Surrogate-model predictions

I4/mcm CoSn2(100) on Cmcm SrSn(010) / ML-estimated r²SCAN+rVV10 / work of separation 1.07 J/m²
Fd-3m LaPt2(111) on Fm-3m Al(100) / ML-estimated r²SCAN+rVV10 / work of separation 2.83 J/m²